Machine-learning estimates, not calculations

ML-predicted HSE06 run on monoclinic HfO2 [P21/c], Mg on Hf's site next to interstitial Cr finished: fixed-charge binding energy for Mg_Hf(-2) + Cr_i(+4) → Mg_Hf–Cr_i(+2) = 3.3 eV
surrogate HSE06 run on 4H-SiC, one In atom in place of a host Si atom and Ge at a site normally held by Si on neighbouring sites (remark: shallow levels aren't counted) finished: transition level for 0/-1 relative to the VBM = 0.38 eV
ML-estimated HSE06 run on InGaZnO4 [P2/m], F_O-Hf_Zn complex, an ordered alloy finished: neutral-state association energy = -0.69 eV
ML-estimated HSE06 run on zinc-blende GaAs, nearest-neighbour pair of the Ba_Ga substitutional defect and the As_Ga substitutional defect (remark: shallow levels aren't counted) finished: transition level for 0/-1 relative to the VBM = 1.04 eV
ML-HSE06 run on θ-Al2O3, complex of a F_O substitution and an extra, interstitial N atom finished: binding energy for F_O(+1) + N_i(-1) → F_O–N_i(0) = 1.41 eV
estimated HSE run on C [Fd-3m], interstitial C next to interstitial vanadium (V, which isn't a vacancy) finished: pair binding energy ((Cᵢ-vanadiumᵢ)× formed from Cᵢ× + vanadiumᵢ×, isolated defects minus complex) = 5.61 eV
ML-predicted HSE06 run on low quartz (SiO2), Zr_Si substitution beside Be substituting for Si finished: reaction energy gain for Be_Si(-1) + Zr_Si(0) → Be_Si–Zr_Si(-1) = 0.57 eV
surrogate HSE06 run on HfZrO4 [Pc], Na occupying one Zr site immediately neighbouring the Te_O substitutional defect, an ordered alloy finished: binding energy at E_F = the host's own trapped hole's level = 2.12 eV
ML-estimated HSE06 run on hexagonal BN, P on the N sublattice immediately neighbouring Zn on the B sublattice (remark: shallow levels aren't counted) finished: transition level above valence band (+1/0) = 2.03 eV
ML-estimated HSE06 run on 2H-WSe2 [P63/mmc], nearest-neighbor pair of a Be interstitial and Cl on the Se site finished: binding energy for Cl_Se(0) + Be_i(+1) → Cl_Se–Be_i(+1) = 0.47 eV
ML-HSE06 run on wurtzite GaN, nearest-neighbour pair of O occupying one N site and K at an interstitial site (remark: shallow levels aren't counted) finished: ε(+2/0) − E_V = 3.04 eV
ML-HSE06 run on germanium, Ni interstitial immediately neighbouring S at a site normally held by Ge finished: energy gain upon S_Ge(+2) + Ni_i(0) → S_Ge–Ni_i(+2) = 0.1 eV
ML-predicted HSE06 run on wurtzite AlN [P63mc], B_Al-O_i pair (remark: shallow levels aren't counted) finished: +2/+1 ionization level above the VBM = 0.3 eV
ML-predicted HSE06 run on diamond cubic Si, one C atom in an interstitial position in the first coordination shell of interstitial Na finished: binding energy (positive if they attract) (Fermi level at the valence band's top) = 0.31 eV
estimated HSE06 run on monoclinic Ga2O3, Si on the O site beside substitutional Ge on the Ga sublattice (remark: shallow levels aren't counted) finished: +3/+1 ionization level above the VBM = 2 eV